Estimates for ideal, clean interfaces

1. monoclinic Ni3Sn4(100) on top of cubic calcium selenide (100): surrogate r2SCAN+rVV10 (remark: this method failed a lab check: work of separation) work of separation 1.2 J/m²
2. hexagonal hafnium(10-10) on top of rhombohedral magnesium cyanamide (01-12): surrogate r2SCAN+rVV10 (remark: this method failed a lab check: work of separation) work of separation 1.8 J/m²